formula; symmetry; case; functional; IP [eV]
SrO; P63/mmc; (20-21) surface, from the bulk band edges; ML-r2SCAN; 3.6
SbMnGaO5; Pbam; (100) facet, from the bulk band edges; ML-HSE06; 5.9
RbCsO; P4/nmm; (104) surface, from the bulk band edges; ML-HSE06; 2.4
ScGaO3; C2/c; (110) surface, from the bulk band edges; ML-HSE06; 7.8
GaBa3Se4Br; Pnma; (210) facet, from the bulk band edges; ML-r2SCAN+rVV10; 5.1
calcium tin oxide (CaSn3O7); Pnma; (110) facet, from the bulk band edges; ML-HSE06; 8.1
indium tungsten nitride (InWN3); Pbca; (001) facet, from the bulk band edges; ML-HSE06; 6.8
barium calcium indium phosphide (Ba2CaIn2P4); C2/m; (111) facet, from the bulk band edges; ML-HSE06; 3.7
aluminum protactinium titanium oxide (AlPaTiO6); P-31c; (11-24) facet, from the bulk band edges; ML-HSE06; 8.1
manganese scandium indium sulfide (MnScInS3); Pnma; (120) facet, from the bulk band edges; ML-r2SCAN; 5.0
magnesium cobalt oxide (MgCoO3); Cmcm; (010) facet, from the bulk band edges; ML-HSE06; 7.1
ZnK2Ge2O6; P-1; (1-10) facet, from the bulk band edges; ML-r2SCAN; 5.9